Formula  Space group  Functional  Remark  Result
rhombohedral Zr-Zn-Al compound Zr2Zn3Al  R-3m, #166  ML-PBEsol  -  shear modulus of elasticity 77 GPa
Ge17Si11Sb12Se60 glass (at.%)  -  ML-r²SCAN  a learned potential made the glass  low-frequency dielectric constant 13